Ta₃FeN (Cmcm, No. 63) was studied in ML-r²SCAN, where its resistivity times mean free path equals 21.3 ×10⁻¹⁶ Ω m².
Within ML-r²SCAN+rVV10, Ba₆SbSe₄ (Cmcm, No. 63) is found to have a resistivity times mean free path of 296 ×10⁻¹⁶ Ω m².
Within ML-r²SCAN, Ca₂YIn (P4mm, No. 99) is found to have a resistivity times mean free path of 31.7 ×10⁻¹⁶ Ω m².
Zr2In3Ni (Pm-3m) was studied in ML-r²SCAN, where its resistivity times mean free path equals 20.9 ×10⁻¹⁶ Ω m².
Within ML-r²SCAN, Zr₅Sb₃ (P2₁/c, No. 14) is found to have a resistivity times mean free path of 30.7 ×10⁻¹⁶ Ω m².
MgScZn₂₂Pd₃ (C2/m, No. 12) was studied in ML-r²SCAN, where its resistivity times mean free path equals 15.3 ×10⁻¹⁶ Ω m².
Within ML-r²SCAN, CrCo (Cmmm, No. 65) is found to have a resistivity times mean free path of 9.2 ×10⁻¹⁶ Ω m².
Within ML-r²SCAN, ScLa3Au (Cm) is found to have a resistivity times mean free path of 31.7 ×10⁻¹⁶ Ω m².
Within ML-r²SCAN, BaCu₈Te₆S (Pm-3, No. 200) is found to have a resistivity times mean free path of 58.4 ×10⁻¹⁶ Ω m².
Within ML-r²SCAN, V₉Zn₂CoC₂S (Cmcm, No. 63) is found to have a resistivity times mean free path of 26.5 ×10⁻¹⁶ Ω m².
Within ML-r²SCAN, La₂Ti₁₄Mn₇Ga₁₀Hg₅ (P4mm, No. 99) is found to have a resistivity times mean free path of 28.6 ×10⁻¹⁶ Ω m².
Within ML-r²SCAN, Ti₆Mn₃Co₂Ir₂Rh₃₉ (P4/mmm, No. 123) is found to have a resistivity times mean free path of 11.0 ×10⁻¹⁶ Ω m².